These calculated values have been blurred a little, so none is exact

{"compound": "wurtzite ZnO", "space_group": "P63mc", "system": "single N atom replacing O next to N at a site normally held by O", "method": "approximate HSE06", "transition level below conduction band (+2/-1) [eV]": 0.32}
{"compound": "zinc-blende GaAs", "system": "single Li interstitial directly beside Ga on the As sublattice", "method": "approximate HSE06", "E_C − ε(0/-1) [eV]": 1.31}
{"compound": "4H-SiC", "system": "nearest-neighbour configuration of F at a site normally held by C and a single C vacancy", "method": "approximate HSE06", "+3/+2 thermodynamic level below the CBM [eV]": 3.11}
{"compound": "InGaZnO4", "space_group": "P2/m", "system": "Sn on the In sublattice as a nearest neighbour of W substituting for In, an ordered alloy", "method": "approximate HSE06", "+3/+2 thermodynamic level below the CBM [eV]": 0.72}
{"compound": "polar orthorhombic HfO2", "system": "C atom occupying an O site next to a vacant O site", "method": "approximate HSE06", "remark": "the host may rearrange around C_O–v_O(+6); C_O–v_O(+6) may not be converged", "depth of the +6/+3 level below the CBM [eV]": 3.33}
{"compound": "theta-Al2O3", "system": "Al vacancy", "method": "approximate HSE06", "transition level below conduction band (0/-1) [eV]": 4.79}
{"compound": "wurtzite GaN", "system": "complex of B at a site normally held by Ga and Cd on the Ga sublattice at nearest-neighbour separation", "method": "approximate HSE06", "depth of the +1/0 level below the CBM [eV]": 2.84}
{"compound": "α-quartz SiO2", "system": "Zr on Si's site next to interstitial O", "method": "approximate HSE06", "ε(-1/-2) measured down from the conduction band edge [eV]": 3.37}
{"compound": "ZnTe", "space_group": "F-43m", "system": "P substituting for Te and a vacancy on the Zn sublattice on neighbouring sites", "method": "approximate HSE06", "remark": "the host may rearrange around P_Te–v_Zn(+1); P_Te–v_Zn can rearrange into a lower defect", "transition level below conduction band (+1/-1) [eV]": 1.53}
{"compound": "bixbyite In2O3", "system": "N on O's site next to interstitial F", "method": "approximate HSE06", "remark": "N_O–F_i(+1) can rearrange into a lower defect; the host may rearrange around N_O–F_i(+1); N_O–F_i(0) can rearrange into a lower defect; the host may rearrange around N_O–F_i(0); N_O–F_i can rearrange into a lower defect", "+1/0 level below the conduction band minimum [eV]": 0.54}
{"compound": "zinc-blende InP", "system": "indium vacancy beside oxygen replacing a phosphorus atom", "method": "approximate HSE06", "remark": "O_P–v_In(+4) can rearrange into a lower defect; the host may rearrange around O_P–v_In(+4); O_P–v_In(+2) can rearrange into a lower defect; O_P–v_In can rearrange into a lower defect; the host may rearrange around O_P–v_In(+2); at or just beyond a band edge in HSE06", "+4/+2 thermodynamic level below the CBM [eV]": 0.87}
{"compound": "α-quartz GeO2", "system": "complex of Si at a Ge site and the Ge vacancy", "method": "approximate HSE06", "remark": "Si_Ge–v_Ge(0) has rearranged away from the named sites; the host may rearrange around Si_Ge–v_Ge(0); the host may rearrange around Si_Ge–v_Ge(-2); Si_Ge–v_Ge can rearrange into a lower defect", "charge transition level (0/-2) below the conduction band minimum [eV]": 1.57}